Learned estimates of DFT results.

[ML-DFT (r2SCAN)] PbSbSnS4 (space group No. 62): E = 39.2 GPa